# Predictions of a model fitted to DFT (not calculations)

crystal & functional & remark & result \\
\hline
β-Al1.25In0.25Ga0.5O3–β-(AlxGa1−x)2O3 (x = 0.625) heterointerface, (−201) orientation, at the in-plane lattice constant of β-In0.25Ga1.75O3 & an ML model of a dielectric-dependent hybrid + spin-orbit coupling & this method failed a lab check & conduction band discontinuity ΔE_c (positive if higher in β-Al1.25Ga0.75O3) 0.20 eV \\
LaxBi1−xInO3 (x = 0.5)–BaxPb1−xSnO3 (x = 0.5) heterointerface, (001) orientation, at the in-plane lattice constant of Sr0.5Pb0.5Sn0.5Ti0.5O3 & an ML model of a dielectric-dependent hybrid + spin-orbit coupling & this method failed a lab check & conduction band discontinuity ΔE_c (positive if higher in Ba0.5Pb0.5SnO3) -1.65 eV \\
β-(AlxGa1−x)2O3 (x = 0.625)–β-Al0.25In0.25Ga1.5O3 heterointerface, (−201) orientation, at the in-plane lattice constant of β-Al0.5Ga1.5O3 & an ML model of a dielectric-dependent hybrid + spin-orbit coupling & this method failed a lab check & conduction band discontinuity ΔE_c (positive if higher in β-Al0.25In0.25Ga1.5O3) -0.99 eV \\
barium titanate–SrHfxTi1−xO3 (x = 0.5) heterointerface, (001) orientation, at the in-plane lattice constant of BiAl0.25Sc0.75O3 & an ML model of a dielectric-dependent hybrid + spin-orbit coupling & this method failed a lab check & conduction band discontinuity ΔE_c (positive if higher in SrHf0.5Ti0.5O3) 0.98 eV \\